Estimates, from a fitted model

Columns: ML-estimated bulk modulus B [GPa]; ML-estimated Young's modulus E [GPa]
Mn5GeP2 is 106, 171
Lu(Ru2Si)2 is 226, 234
Zr0.39Ti4.61Sn3 (P63/mcm) is 108, 145
chalcopyrite ZnSiSb2 is 59, 83
Tl2Te4Pb is 24.9, 28.4
Sr1.01Sn1.01Bi0.01Si0.196Ge0.784S5 is 35.5, 46.3
Pd(SbO3)2 is 167, 203
NiH2 is 144, 158
GaMn0.15Al0.85O3 is 208, 264
Sr4CuO6 is 103, 132
Ba2MnGe2S6O is 45.4, 48.6
NdFeVO0.5F0.5 is 105, 126
O4TeTi (Imma) is 70, 107
Ga2Sr3Ge3O12 (Ia-3d, #230) is 136, 182
CaPbS3 is 46.4, 54
LaAl0.08Ni4.92 is 135, 162
Sc2SnS4 is 66, 84
ErAuO3 is 146, 160
SrVIn4 is 55, 82
Sr2.16Ba0.84TiFeO6.76 (I4/mmm, #139) is 134, 182
BiSb (R3m, #160) is 37.1, 46.8
CaCsAlF6 is 45.2, 65
Nd2Sr2Cu2Ti2O11 is 136, 194
Ni4Sb9.92Sn2.08 is 81, 105
Nb5.45Fe7.55 is 213, 236
CsH4CN3 is 23.1, 29.4
Si2NiSe4 is 35.6, 52
Si4P5 is 65, 108
CsOsO4 (I4_1/a, #88) is 16.5, 19.5
SrZn3O4 is 114, 120
Mn2FeH6 is 79, 138
FeC2S5 is 23.4, 35.1